Machine-learning estimates, not calculations

compound  functional  remark  work of separation [J m⁻²]
CoB(110) on top of Ge(110)  ML-predicted r²SCAN+rVV10  this method failed a lab check: work of separation  3.21
AuSn(0001) on top of PbS(111)  ML-predicted r²SCAN+rVV10  this method failed a lab check: work of separation  1.01
LuIr₂(111) on top of ScAs(100)  ML-predicted r²SCAN+rVV10  -  2.58
Ni(100) on top of cubic BN(110)  ML-predicted r²SCAN+rVV10  this method failed a lab check: work of separation  2.5
C2/m CuAl(10-1) on R32 Ni3S2(10-11)  ML-predicted r²SCAN+rVV10  -  1.9
Hf(0001) on top of AgInO₂(011̄2)  ML-predicted r²SCAN+rVV10  this method failed a lab check: work of separation  4.34
PtGe₂(010) on top of TiAlN₂(001) [rock salt (100)]  ML-predicted r²SCAN+rVV10  -  2.01
CuPd(110) on NiGe(111) (MnP structure)  ML-predicted r²SCAN+rVV10  this method has passed no lab check, and failed one on pairs that react  3.33